HfB$_{2}$ contact on O-terminated diamond(110) by ML-r²SCAN with HSE06 band edges (remark: this method failed a lab check) => Schottky barrier to the conduction band 3.35 eV